Machine-learning estimates, not calculations

the P-6m2 TaN(10-10)/Fd-3m YNi2(100) interface was studied in ML-predicted r²SCAN+rVV10, where its interface separation energy equals 2.76 J/m^2. Within ML-predicted r²SCAN+rVV10, the Fm-3m Co2MnSi(111)/F-43m InSb(100) interface (remark: this method failed a lab check: work of separation) is found to have an interface separation energy of 2.63 J/m^2. Cmcm YGe(111) on Fd-3m YIr2(110) was studied in ML-predicted r²SCAN+rVV10, where its interface separation energy equals 3.24 J/m^2. I41/amd YSi2(001) on Pnma BiCuS2(001) was studied in ML-predicted r²SCAN+rVV10 (remark: this method failed a lab check: work of separation), where its interface separation energy equals 0.89 J/m^2. the R3m Sb2TeSe2(0001)/F-43m ZnTe(111)A interface was studied in ML-predicted r²SCAN+rVV10, where its interface separation energy equals 0.3 J/m^2. Within ML-predicted r²SCAN+rVV10, the Fd-3m CoCr2O4(100)/F-43m CuBr(100) interface is found to have an interface separation energy of 1.09 J/m^2. Within ML-predicted r²SCAN+rVV10, the P6_3/mmc Re(10-10)/P6_3/mmc Ta2AlC(0001) interface is found to have an interface separation energy of 6.08 J/m^2. the F-43m NiMnSb(110)/P6_3/mmc CaIn2P2(10-10) interface was studied in ML-predicted r²SCAN+rVV10 (remark: this method failed a lab check: work of separation), where its interface separation energy equals 1.12 J/m^2. Within ML-predicted r²SCAN+rVV10, the P4/mbm Hf3Si2(100)/P6_3/mmc V2AlC(0001) interface is found to have an interface separation energy of 4.09 J/m^2. Im-3m Ta(100) on Pm-3m NiAl(110) was studied in ML-predicted r²SCAN+rVV10, where its interface separation energy equals 3.68 J/m^2. Within ML-predicted r²SCAN+rVV10, P63/mmc AuSn(0001) on P-6m2 ZrTe(11-20) is found to have an interface separation energy of 1.87 J/m^2. Within ML-predicted r²SCAN+rVV10, the P-3m1 BaMg2Bi2(0001)/P6_3/mmc MoTe2(0001) interface is found to have an interface separation energy of 0.4 J/m^2. Within ML-predicted r²SCAN+rVV10, the P6_3/mmc YSF(10-10)/F-43m CdS(100) interface is found to have an interface separation energy of 0.38 J/m^2. the P-6m2 MoC(10-10)/Cmcm Nb2B3(010) interface was studied in ML-predicted r²SCAN+rVV10, where its interface separation energy equals 5.17 J/m^2. Within ML-predicted r²SCAN+rVV10, I4/mmm OsAl2(001) on P42/mnm SnO2(100) is found to have an interface separation energy of 2.48 J/m^2. the P2_1/c Pt5Se4(001)/P4_2/nmc ZrO2(001) interface was studied in ML-predicted r²SCAN+rVV10 (remark: this method failed a lab check: work of separation), where its interface separation energy equals 0.51 J/m^2.